Estimated by a model fitted to DFT

According to surrogate r2SCAN+rVV10, F-43m ScNiBi(110) grown on Cmcm CaPtO3(110) has a work of separation of 3.82 J/m².
According to surrogate r2SCAN+rVV10, Pm-3m Mg3NF3(100) grown on F-43m CuI(110) has a work of separation of 0.65 J/m².
According to surrogate r2SCAN+rVV10, I-43d Y2C3(110) on Pm-3m Ti3InN(100) has a work of separation of 2.51 J/m².
According to surrogate r2SCAN+rVV10, Pm-3m KMgF3(110) grown on Pmc2_1 AlInN2(100) [wurtzite (11-20)] has a work of separation of 1.47 J/m².
According to surrogate r2SCAN+rVV10, P-6m2 WC(11-20) grown on P-6m2 MoC(10-10) has a work of separation of 5.26 J/m².
According to surrogate r2SCAN+rVV10, P4/mmm CoPt(100) on P42/nmc Nb4O5(100) has a work of separation of 3.65 J/m².
According to surrogate r2SCAN+rVV10, P6/mmm ZrB2(10-11) grown on Im-3m Ir3Ge7(110) has a work of separation of 2.91 J/m².
At the surrogate r2SCAN+rVV10 level, Pm-3n V3Sb(111) grown on Fm-3m ZrO2(111) (remark: this method failed a lab check: work of separation) shows a work of separation of 2.08 J/m².
At the surrogate r2SCAN+rVV10 level, Pm-3m HoRh(110) grown on Cmc2_1 Sr2Nb2O7(010) (remark: this method failed a lab check: work of separation) shows a work of separation of 1.57 J/m².
According to surrogate r2SCAN+rVV10, Pm-3m TaIr3(100) grown on Cmcm ZrGe2(001) has a work of separation of 4.37 J/m².
According to surrogate r2SCAN+rVV10, P6_3/mmc Cr2AlC(0001) grown on R-3m B(10-11) (remark: this method failed a lab check: work of separation) has a work of separation of 4.94 J/m².
According to surrogate r2SCAN+rVV10, P-3m1 ZrTe2(0001) grown on P2_12_12 Pd7Se4(010) has a work of separation of 1 J/m².
At the surrogate r2SCAN+rVV10 level, I4/mmm TiAl3(001) grown on P6_3/mmc Be(10-11) shows a work of separation of 3.32 J/m².
According to surrogate r2SCAN+rVV10, Sb(0001)/Ta2Si(112) (remark: this method has passed no lab check, and failed one on pairs that react) has a work of separation of 1.58 J/m².
At the surrogate r2SCAN+rVV10 level, R-3 Mo3Te4(01-12) grown on P-62m Pt2Ge(10-11) shows a work of separation of 1.22 J/m².
At the surrogate r2SCAN+rVV10 level, P-42_1c Pd4S(001) grown on Pm-3n Nb3Ge(111) shows a work of separation of 4.58 J/m².